ML-r2SCAN+rVV10 gives PuPbAg2Br8 (space group P-1) a separation of the two highest valence bands in the VBM spin channel of 0.126 eV.
ML-r2SCAN+U predicts that TiCoAs2O6 (space group C2/c) has a separation of the two highest valence bands in the VBM spin channel of 0.012 eV.
ML-r2SCAN gives Pu2Si3N7 (space group P21212) a separation of the two highest valence bands in the VBM spin channel of 0.004 eV.
ML-r2SCAN+rVV10 gives PuMgLi2Br8 (space group P-1) a separation of the two highest valence bands in the VBM spin channel of 0.083 eV.
ML-r2SCAN+U predicts that Bi2FeScO6 (space group R3) has a separation of the two highest valence bands in the VBM spin channel of 0.009 eV.
ML-r2SCAN+U gives Mo3Ge2O8 (space group P21/c) a separation of the two highest valence bands in the VBM spin channel of 0.008 eV.
ML-r2SCAN+U predicts that KCdMoF7 (space group Cmcm) has a separation of the two highest valence bands in the VBM spin channel of 0.004 eV.
ML-r2SCAN+U gives RbNaFe9(PO4)6F2 (space group P-1) a separation of the two highest valence bands in the VBM spin channel of 0.020 eV.
ML-r2SCAN+U gives TaMnCa2O6 (space group I4/mmm) a separation of the two highest valence bands in the VBM spin channel of 1.252 eV.
ML-r2SCAN+U predicts that SrIr3O13P3 (space group Pmn2_1) has a separation of the two highest valence bands in the VBM spin channel of 0.003 eV.
ML-r2SCAN+rVV10 gives SbVP2S6 (space group P1) a separation of the two highest valence bands in the VBM spin channel of 0.114 eV.
ML-r2SCAN predicts that KGdN4H8 (space group Cc) has a separation of the two highest valence bands in the VBM spin channel of 0.013 eV.
ML-r2SCAN+U gives Sr2NiP2O8 (space group P2_1/c) a separation of the two highest valence bands in the VBM spin channel of 0.004 eV.
ML-r2SCAN+U+rVV10 gives cesium nickel bromide (space group P6_3/mmc) a separation of the two highest valence bands in the VBM spin channel of 0.001 eV.
ML-r2SCAN+rVV10 predicts that Si4H6CuSe6 (space group P21/c) has a separation of the two highest valence bands in the VBM spin channel of 0.004 eV.
ML-r2SCAN+U gives PdCoAgO4 (space group Imma) a separation of the two highest valence bands in the VBM spin channel of 0.010 eV.